Surrogate-model predictions

surrogate HSE06 run on monoclinic HfO2 in P2_1/c, monoclinic, substitutional Li on the Hf site next to a F interstitial (remark: shallow levels aren't counted) finished: (-/2-) thermodynamic transition level above the valence band edge = 1.43 eV